{"formula": "monolayer PtS2 on Cd(0001)", "xc": "ML-r²SCAN+rVV10 with HSE06 band edges", "remark": "this method failed a lab check", "electron barrier [eV]": 0.6}
{"formula": "amorphous As₃₅Te₆₂Se₃", "xc": "ML-r²SCAN+D3", "remark": "a learned potential made the glass", "formation energy [eV/atom]": 0.1}
{"formula": "NH4Zn2F5·NH3", "sg": "Cc", "case": "(010) surface", "xc": "ML-r²SCAN+rVV10", "surface energy [J/m²]": 0.5}
{"formula": "NaBaTaReO₆", "sg": "F4̄3m", "xc": "ML-r²SCAN+U", "shear modulus [GPa]": 108}
{"formula": "(011̄2) CsHgTeO₃ surface", "sg": "R3̄m", "xc": "ML-r2SCAN", "surface energy [J/m²]": 0.1}
{"formula": "Hg dissolved in Al at 800 K", "xc": "ML-r2SCAN", "free energy of segregation to grain boundaries [eV]": -0.4}
{"formula": "amorphous Si₁₉Sb₅Te₇₆", "xc": "ML-r²SCAN+D3", "remark": "a learned potential made the glass", "estimated gap without tail states [eV]": 1.1}
{"formula": "BaCuNi₂F₈", "sg": "Cmmm", "xc": "ML-r²SCAN+U", "electron effective mass [electron masses]": 19}
{"formula": "Rb2Y2Te3Se", "sg": "P3m1", "xc": "ML-r²SCAN+rVV10", "hole mass [m_e]": 0.6}
{"formula": "AgLiHgGeSe₄", "sg": "I4̄", "xc": "ML-r²SCAN+rVV10", "bulk modulus [GPa]": 45}
{"formula": "LiY3Si2O8F2", "sg": "C2/c", "case": "(310) surface, from the bulk band edges", "xc": "ML-HSE06", "ionization energy [eV]": 8.1}
{"formula": "NiTe₂/1L MoTe₂ contact", "xc": "ML-r²SCAN+rVV10", "unrelaxed work of separation [J/m²]": 0.3}
{"formula": "interface of In₀.₄₃₇₅Al₀.₃₁₂₅Ga₀.₂₅Sb with Al₀.₅₆₂₅Ga₀.₄₃₇₅As₀.₇₅P₀.₂₅ on Ge(001)", "xc": "ML-HSE06+SOC", "remark": "this method failed a lab check", "hole barrier from the first layer into the second [eV]": 1.5}
{"formula": "Fe₅Cu₇", "sg": "C2/m", "xc": "ML-r2SCAN", "estimated band gap [eV]": 0.0}
{"formula": "BaAgCuSe₂", "sg": "P2₁2₁2", "xc": "ML-r²SCANh", "electronic permittivity": 7.0}
{"formula": "monolayer WSe2 on Fe(110)", "xc": "ML-r²SCAN+rVV10", "unrelaxed work of separation [J/m²]": 1.2}